Predictions of a model fitted to DFT for possibly hypothetical materials (not first-principles results).

| Formula | Functional | Remark | Valence band offset Ev(film) − Ev(substrate) [eV] |
|---|---|---|---|
| rubidium oxide (110)/zinc indium telluride (100) interface | ML-r2SCAN+rVV10 with HSE06 band edges | - | 0.3 |
| barium telluride (100)/lead selenide (100) interface, fit 2 | ML-r2SCAN+rVV10 with HSE06 band edges | - | -0.6 |
| strontium zinc oxide (001)/tin dioxide (110) interface, fit 2 | ML-r2SCAN+rVV10 with HSE06 band edges | - | 0.9 |
| calcium titanate (100)/copper indium diselenide (101) interface | ML-r2SCAN+rVV10 with HSE06 band edges | - | -2.8 |
| Sr3P4(010)/tungsten diselenide (0001) interface, fit 2 | ML-r2SCAN+rVV10 with HSE06 band edges | - | 0.6 |
| Fd-3m ZnCr2O4(100) on Pm-3m BaSnO3(100) | ML-r2SCAN+rVV10 with HSE06 band edges | - | 0.1 |
| F-43m VFeSb(110) on Ia-3 Gd2O3(110) | ML-r2SCAN+rVV10 with HSE06 band edges | 4f levels left out | 3.1 |
| cubic lanthanum oxide (110)/scandium oxide (100) interface | ML-r2SCAN+rVV10 with HSE06 band edges | - | 0.4 |